Neural-network predictions for materials that may not exist (not calculations):

[ML-RPBE] cubic OTh3Ti(100) surface (space group Pm-3m, cubic): adsorption energy of H by RPBE = -0.61 eV
[ML-r²SCAN] hexagonal As2NaNi2Si (space group P-6m2, hexagonal): formation energy = -0.37 eV/atom
[ML-r²SCAN] GdTi2In2Si14O36 (space group P-1): mean lattice thermal conductivity with one isotope of each element at 300 K by the Boltzmann equation in r2SCAN = 2.83 W/(m K)
[ML-r²SCAN] tetragonal Al4Au3SnSr2 (space group P-4m2, tetragonal): plasma frequency = 4.84 eV
[ML-r²SCAN] LiFe6Ge6 (space group P6/mmm): formation energy = -0.07 eV/atom
[ML-r2SCAN+rVV10 with HSE06 band edges] Pt(111) contact to single-layer ZrS3 (remark: this method failed a lab check): electron barrier = 0.32 eV
[ML-HSE06] amorphous Si70Ta30 oxynitride with 7% N (remark: a learned potential made the glass): estimated gap with tail states = 4.20 eV
[ML-r²SCAN] AgBiOSe (space group Pca21): electronic permittivity by r2SCAN = 10.6
[ML-r2SCAN+rVV10 with HSE06 band edges] film of Sb(0001) on BaO(001): electron barrier = 2.17 eV
[ML-HSE06] triclinic NaO8Sb5(010) surface (space group P-1, triclinic), from the bulk band edges: ionization energy = 5.97 eV
[ML-r2SCAN+rVV10] triclinic F8NaScSn2(-113) surface (space group P-1, triclinic): surface energy = 0.37 J/m2
[ML-HSE06] monoclinic gallium sesquiselenide (space group Cc, monoclinic), Mg(Ga) (remark: further charges may be stable): transition level above valence band (0/-1) = 0.35 eV
[ML-r²SCAN] tetragonal AlCuS4Zn2 (space group I-42m, tetragonal), temperature: 300: mean lattice thermal conductivity with one isotope of each element at 300 K by the Boltzmann equation in r2SCAN = 12.3 W/(m K)
[ML-r2SCAN+rVV10] tetragonal Ba4Sb2O(001) covered by tetragonal Cu2ZnGeS4(001) (remark: this method failed a lab check): work of separation = 0.92 J/m²
[ML-r2SCAN+rVV10 with HSE06 band edges] Fm-3m Ca(100) on P63mc AlN(11-20), fit 2 (remark: this method failed a lab check): electron barrier = 2.48 eV
[an ML model of the study of a defect (r2SCAN, against HSE06's band edges)] trigonal GeO16Si7 (space group P3121, trigonal), Al(i) (remark: further charges may be stable): defect's formation energy in mid-gap, under the growth that favours it = 4.30 eV
[ML-r2SCAN+rVV10] monoclinic AlBr5Ge(010) surface (space group Cc, monoclinic): ionization energy = 6.90 eV
[an ML model of the study of a defect (r2SCAN, against HSE06's band edges)] orthorhombic AlAs3Ba3 (space group Cmce, orthorhombic), Si(Al) (remark: further charges may be stable): defect's formation energy in mid-gap, under the growth that favours it = 0.26 eV
[ML-r2SCAN and r2SCAN+rVV10] K2SnAu2I10 (space group C2/c): static dielectric constant = 12.6
[ML-r²SCAN] monoclinic C11H12N4 (space group C2/c, monoclinic): electronic permittivity by r2SCAN = 2.89
[ML-r2SCAN on a learned potential's paths] orthorhombic GeMo4Si7 (space group I212121, orthorhombic), vacancy-mediated Si self-diffusion, path: the easiest: migration barrier = 0.59 eV
[an ML model of the study of a defect (r2SCAN+rVV10, against HSE06's band edges)] orthorhombic HgMg2S2Te (space group Cmc21, orthorhombic), Sc(Mg) (remark: further charges may be stable): defect's formation energy in mid-gap, under the growth that favours it = 0.42 eV
[ML-r²SCAN] orthorhombic MoO6Sc2 (space group Pca21, orthorhombic), for T = 300 K: isotopically pure lattice thermal conductivity = 3.6 W/(m K)
[an ML model of a learned potential] amorphous Y0.49Te0.45Ti0.06O0.933N0.548: density = 5.03 g/cm³